In place of calculations or measurements, all entries below give a machine-learned model's estimate of what the named method would yield. Some random noise has been added.

Using ML-estimated HSE06, we find that the binding energy (positive if they attract) (between neutral defects) for a vacancy–Ta defect pair (V_Te–Ta_i) in cubic CdTe is 2.2 eV.
In ML-estimated HSE06, the binding energy for neutral pair from neutral constituents (positive = bound) associated with the Se$_{O}$–Cr$_{Ge}$ pair in tetragonal GeO$_2$ is about 1.2 eV.
For As on O's site next to Si on O's site in tetragonal SrTiO3 (I4/mcm), the Eb (isolated defects minus complex) for neutral pair from neutral constituents expected from ML-estimated HSE06 is 1.9 eV.
Method: ML-estimated HSE06; property: binding energy for neutral defects (energy cost of separating the pair); structure: the V_La-F_O associate in rhombohedral AlLaO3; value: about 4.5 eV.
Based on ML-estimated HSE06, the E_bind (neutral defects, energy cost of separating the pair) for Mn in an interstitial position adjacent to an O vacancy defect (Mn_i–Vac_O) in zircon (ZrSiO4) is estimated at 2.8 eV.
For the O_i–Zr_i pair in indium(III) phosphide (InP), ML-estimated HSE06 gives the binding energy of the complex (> 0 is attractive) for neutral pair from neutral constituents as 2.08 eV.
For reference, the ML-estimated HSE06 binding energy (positive if they attract) (between neutral defects) for the S$_{O}$-Cl$_{O}$ associate in cuprite Cu$_2$O is -0.23 eV.
ML-estimated HSE06 | a Pd–F defect pair (Pd(i)–F(O)) in HfSiO4 (I41/amd, No. 141) | E_bind (neutral defects, > 0 is attractive) | 0.72 eV
The Eb (isolated defects minus complex) for neutral defects that ML-estimated HSE06 assigns to the (La(Ga) + Bi(Ga)) complex in zinc-blende GaAs (F-43m) is 0.90 eV.
With exchange and correlation described by ML-estimated HSE06, the complex binding energy (neutral defects, positive = bound) for interstitial Ta next to interstitial Ta in zinc-blende InP (F-43m) is 1.3 eV.
The ML-estimated HSE06 data give the complex binding energy (sum of the two neutral formation energies minus that of the neutral pair) for an added nitrogen atom on top of the layer directly beside substitutional carbon on the Se site in 1L-MoSe₂ as 2.7 eV.
Property: association energy for neutral pair from neutral constituents (positive if bound); system: the Ta–As complex (Ta_i–As_N) in zinc-blende boron nitride; ML-estimated HSE06 value: 0.8 eV.
The ML-estimated HSE06 functional places the pair binding energy (positive = bound) for neutral defects for interstitial Pd next to interstitial Ti in zinc-blende CdTe (F-43m) at 1.7 eV.
